Estimated by a model fitted to DFT

crystal  theory  remark  work of separation [J/m²]
cubic Ir3Ge7(100)/tetragonal LaOCl(001) interface  surrogate r²SCAN+rVV10  this method failed a lab check: work of separation  0.5
hexagonal LaGa2(10-12)/orthorhombic BaZnF4(010) interface  surrogate r²SCAN+rVV10  this method failed a lab check: work of separation  0.7
C15 PrMg2(110)/orthorhombic ScAlN2(110) [wurtzite (10-10)] interface  surrogate r²SCAN+rVV10  this method failed a lab check: work of separation  2
cubic ScPt3(100)/cubic CsAu(100) interface  surrogate r²SCAN+rVV10  this method failed a lab check: work of separation  1.6
Cmcm YGe(111) on P63mc CdSe(10-10)  surrogate r²SCAN+rVV10  this method failed a lab check: work of separation  0.9
fcc Ni(111)/cubic YSb(100) interface  surrogate r²SCAN+rVV10  -  2.4
C15 PrMg2(111)/rhombohedral Pt3Te4(0001) interface  surrogate r²SCAN+rVV10  -  1.9
I4/mmm MoSi2(001) on R-3m RbYS2(11-20)  surrogate r²SCAN+rVV10  this method failed a lab check: work of separation  0.9
bcc Nb(110)/cubic SrHg(110) interface  surrogate r²SCAN+rVV10  -  2
trigonal Ti2O(10-10)/hexagonal ZnS(0001)A [4H polytype] interface  surrogate r²SCAN+rVV10  this method failed a lab check: work of separation  2.7
cubic V3Si(111)/delafossite PtCoO2(0001) interface  surrogate r²SCAN+rVV10  -  6.2
bcc V(100)/L12 ThRh3(110) interface  surrogate r²SCAN+rVV10  -  5.7
Fe(110) on Al-ended Ti2AlC(0001) (211 MAX structure)  surrogate r²SCAN+rVV10  this method has passed no lab check, and failed one on pairs that react  3.9
Fm-3m Cu(111) on Pnma IrSi(011)  surrogate r²SCAN+rVV10  -  3.2
cubic FeRh(110)/chalcopyrite CuInTe2(001) interface  surrogate r²SCAN+rVV10  this method failed a lab check: work of separation  1.8
tetragonal ZrS(001)/orthorhombic Nb3B4(001) interface  surrogate r²SCAN+rVV10  -  2.4